# Estimates from a network trained on simulations for possibly hypothetical materials (not simulated directly)

According to ML-r2SCAN meta-GGA, Ca3Mg9Zn5GaAu12 (P4/mmm) has an electronic density of states at the Fermi level N(E$_{F}$) of 0.333 per eV per atom.
At the ML-HSE06 hybrid DFT level, Cs$_{2}$FO$_{2}$Sc (Pmmn, no. 59) shows a predicted min. direct gap of 5.06 eV.